Estimates, from a fitted model

# ML-estimated C13 [GPa]; ML-estimated volume per atom V₀ [Å³/atom]; ML-estimated formation enthalpy per atom [eV/atom]; ML-estimated total thermal conductivity [W/(m K)]; ML-estimated bulk modulus K [GPa]
hexagonal IMn2 (space group P6/mmm, No. 191) 15 22.6 -0.29 2.79 32.6
Ca0.97Ba0.03O 56 14.17 -3.28 13.1 110
CdCsI3 8 42.2 -1.18 0.335 13.7
Er0.3Y0.7 22 32.3 -0.08 10.1 41.8
Mo0.09W0.91S2 11 17.74 -0.91 90 57